Compound  Space group  Theory  Binding energy of the hole polaron [meV]
In2Ca4Se7  P63/mmc, no. 194  ML-r2SCAN  55
AgScCaTe2Se  Cmcm, no. 63  ML-r²SCAN+rVV10 and r²SCAN  22.1
AgLaCaTe2Se  Cmcm, no. 63  ML-r²SCAN+rVV10 and r²SCAN  26.7
PtCdTeO6  P312, no. 149  ML-r2SCAN  160
HgCa2P2  Cmc21, no. 36  ML-r²SCAN+rVV10 and r²SCAN  23.4
ZrTl2O3  Pnma, no. 62  ML-r2SCAN  128
Sn2BaAs2  P42mc, no. 105  ML-r²SCAN+rVV10 and r²SCAN  7.5
ScSe3  Cc, no. 9  ML-r²SCAN+rVV10 and r²SCAN  24.5
PtMgNp2O6  P21/c, no. 14  ML-r2SCAN  164
In2YScSe4  P2/m, no. 10  ML-r²SCAN+rVV10 and r²SCAN  20.7
Dy3AlO6  Cmc21  ML-r2SCAN  326
YCoTeO6  P312, no. 149  ML-r²SCAN+U  283
ordered Sr0.5Ba0.5S  R-3m, no. 166  ML-r²SCAN+rVV10 and r²SCAN  93
AlNaSe2  R-3m, no. 166  ML-r2SCAN  72
TaScPtO6  P42nm, no. 102  ML-r2SCAN  224
ZnMg2Se2S  Cmc21, no. 36  ML-r2SCAN  73
Al2Sr2S5  P1, no. 1  ML-r²SCAN+rVV10 and r²SCAN  124
Cu3BeY3SrTe8  P-1, no. 2  ML-r2SCAN  16.7
Sn2HoO4Cl  P4/mmm, no. 123  ML-r2SCAN  144
SrBeS2  I-42d  ML-r2SCAN  82
Ca2ZnSnSe5  Cmc21  ML-r2SCAN  39
GaCd2NaSe2S3  Cm, no. 8  ML-r²SCAN+rVV10 and r²SCAN  50
Zn3Rb2S4  C2/c, no. 15  ML-r2SCAN  92
Li2CdGeS4  Pmn21  ML-r2SCAN  78
HfSr6O8  Fm-3m, no. 225  ML-r2SCAN  340
Ba3S2Se  P-3m1, no. 164  ML-r²SCAN+rVV10 and r²SCAN  87
RbTl3Cr2O14H6  R-3m, no. 166  ML-r2SCAN  201
BaRbSbSe3  P21/c, no. 14  ML-r²SCAN+rVV10 and r²SCAN  61
AgB12C2  Imma, no. 74  ML-r2SCAN  22.0
Mn2MgAs2  P-3m1, no. 164  ML-r2SCAN  24.0
ordered BaSe0.75S0.25  R-3m, no. 166  ML-r²SCAN+rVV10 and r²SCAN  70
AlEuH5  P21/c, no. 14  ML-r2SCAN  160